Properties predicted by machine learning (not calculations)

Compound  Symmetry  Case  Theory  Heat of solution from its element [eV]
Ta  Im-3m  dilute-limit Ir incorporation  ML-r2SCAN meta-GGA  -1.91